Estimates, from a fitted model

# ML-estimated Vickers hardness [GPa]; ML-estimated volume per atom [Å³ per atom]; ML-estimated polycrystalline bulk modulus [GPa]; ML-estimated linear thermal expansion coefficient [10⁻⁶/K]
SnLi2H6O6 (R-3): 1.44 8.4 45.2 20.9
Nb3Ge2: 9.2 16.6 185 9.1
Co4Zr4Si7: 12.9 14.3 168 9.4
TbP6: 5.9 20 61 9.0
Ta0.77W0.23Ge: 6.4 16.2 193 8.8
Ag4Sr3S4: 1.17 23 58 16.6
Co1.83Cr0.17NiGe: 5.2 11.6 199 13.2
CsO3Sb: 2.72 18.6 47.6 19.0
Al3InB4O12: 11.2 8.8 180 6.4
Pd3AgLuBa: 3.60 21 83 14.6
Zn7Sc4: 4.49 17.5 88 15.2
Br0.288Co0.672Fe0.015Ni0.029SbS0.996: 4.24 21 53 13.4
ZrYbNb: 1.97 24 71 9.9
Ta0.94Re0.06: 2.78 17.9 211 6.6
Nb10.98Co2.02: 5.3 16.9 189 7.8
Fe3Al4: 6.9 13.2 140 13.3